# Estimates from a network trained on simulations for materials that may not exist

antifluorite Na2O; ML-r2SCAN shifted to the HSE06 gap; refractive index at 589 nm: 1.69
orthorhombic SrTeO3 (space group Pnma); ML-r2SCAN shifted to the HSE06 gap; refractive index at 589 nm: 1.95